# Values estimated by a neural network for possibly hypothetical materials (not calculations)

We ran ML-r²SCAN+rVV10 on a-Hf–Si–O–N (23.8 at.% Hf, 11.2 at.% Si, 55.3 at.% O and 9.8 at.% N) (remark: a learned potential made the glass) and found that its density ρ is 7.4 g/cm3.
When a-Si23.64Ta7.35Nb0.96O68.05 is calculated with ML-r²SCAN+rVV10 (remark: a learned potential made the glass), the density ρ is 3.5 g/cm3.
We ran ML-r2SCAN on glassy Fe₄₇Co₂₉B₁₄Ta₁₀ (remark: a learned potential made the glass) and found that its density ρ is 9.3 g/cm3.
When amorphous WBeMoCo alloy (atomic ratio W:Be:Mo:Co = 45:30:14:11) is calculated with ML-r2SCAN (remark: a learned potential made the glass), the density ρ is 13.6 g/cm3.
We ran ML-r2SCAN on amorphous LaAl alloy (atomic ratio La:Al = 66:34) (remark: a learned potential made the glass) and found that its density ρ is 5.4 g/cm3.
When a-Nb–Si–O–N (21.2 at.% Nb, 13.5 at.% Si, 35.9 at.% O and 29.4 at.% N) is calculated with ML-r²SCAN+rVV10 (remark: a learned potential made the glass), the density ρ is 4.3 g/cm3.
We ran ML-r²SCAN+rVV10 on a-Si–Ca–B–Zr–O–N (27.9 at.% Si, 3.3 at.% Ca, 2.9 at.% B, 2.2 at.% Zr, 56.2 at.% O and 7.7 at.% N) (remark: a learned potential made the glass) and found that its density ρ is 2.6 g/cm3.
When amorphous Al70Fe30 oxide is calculated with ML-r²SCAN+rVV10 (remark: a learned potential made the glass), the density ρ is 3.7 g/cm3.